| Compound | Space group | Method | Static ε$_r$ |
|---|---|---|---|
| TeO$_2$(NO$_3$)$_2$ | P2$_1$/c, No. 14 | ML-r²SCAN and r²SCAN+rVV10 | 7.3 |
| RbGdW$_2$O$_8$ | C2/c, No. 15 | ML-r²SCAN and HSE06 | 12.8 |
| BaSi(TaO$_4$)$_2$ | C2/m, No. 12 | ML-r²SCAN | 15.2 |
| FeGd$_2$O$_4$ | P$\bar{1}$, No. 2 | ML-r²SCAN+U and HSE06 | 18.0 |
| CaPbV2O8 | Cc | ML-r²SCAN+U and HSE06 | 13.9 |
| Ca$_4$Sb$_6$O$_{19}$ | I23, No. 197 | ML-r²SCAN | 11.8 |
| CuSiO3·H2O | R-3 | ML-r²SCAN | 6.20 |
| Mo(SO$_4$)S | P4/nmm, No. 129 | ML-r²SCAN and HSE06 | 8.2 |
| Ni$_3$Ti$_5$GeO$_{15}$ | R32, No. 155 | ML-r²SCAN+U, with HSE06's ε∞ | 28.5 |
| Ra2SiO4 | P-1 | ML-r²SCAN | 15.4 |
| Sr$_2$BiAs$_3$O$_{11}$ | P1, No. 1 | ML-r²SCAN | 14.9 |
| KRb2Na2AgO3 | I4/mmm, no. 139 | ML-r²SCAN and r²SCAN+rVV10 | 8.1 |
| Sr2Ti5Mn5O22 | P-1 | ML-r²SCAN | 28.0 |
| CuGaAl$_2$O$_5$ | C2/m, No. 12 | ML-r²SCAN | 9.3 |
| KPb$_2$(CO$_3$)$_2$F | P6$_3$/mmc, No. 194 | ML-r²SCAN and r²SCAN+rVV10 | 31.4 |
| LaCo$_2$AlO$_5$ | P2$_1$/c, No. 14 | ML-r²SCAN+U and HSE06 | 14.7 |
| LiCrMo$_2$O$_8$ | C2/c, No. 15 | ML-r²SCAN+U and HSE06 | 10.9 |
| MnAl$_2$SeS$_3$ | P1, No. 1 | ML-r²SCANh | 7.2 |
| dicalcium stannide | Fm$\bar{3}$m, No. 225 | ML-r²SCAN | 16.1 |
| Ge$_2$TcO$_6$ | Pbcn, No. 60 | ML-r²SCAN | 15.2 |
| RbTa$_2$SbO$_8$ | P$\bar{1}$, No. 2 | ML-r²SCAN+rVV10 and HSE06 | 15.2 |
| neodymium manganite | P$\bar{1}$, No. 2 | ML-r²SCAN+U and HSE06 | 19.1 |
| BaF$_2$·2H$_2$O | Pbcn, No. 60 | ML-r²SCAN and r²SCAN+rVV10 | 7.1 |
| AgSi2BO6 | C2/c | ML-r²SCAN0 | 6.08 |
| Hf$_3$Ti$_3$Mo$_2$O$_{18}$ | P$\bar{4}$, No. 81 | ML-r²SCANh | 29.8 |
| BaMn$_3$S$_4$ | P3$_1$21, No. 152 | ML-r²SCAN and PBEsol+U | 11.8 |
| Cr$_6$GeO$_3$F$_{18}$ | Pm, No. 6 | ML-r²SCAN+U and HSE06 | 6.6 |
| Cs$_{21}$Re$_8$H$_3$O$_{40}$ | Amm2, No. 38 | ML-r²SCAN0 | 7.3 |
| ZnInGa$_2$AsS$_4$ | P1, No. 1 | ML-r²SCAN+rVV10 | 9.6 |
| C$_{13}$H$_{13}$BrN$_2$O$_4$ | P$\bar{1}$, No. 2 | ML-r²SCAN and r²SCAN+rVV10 | 4.23 |
| Sr$_4$Zr$_3$O$_{10}$ | Pbca, No. 61 | ML-r²SCAN | 32.9 |
| CaLa$_2$BiO$_6$ | R3, No. 146 | ML-r²SCAN | 23.8 |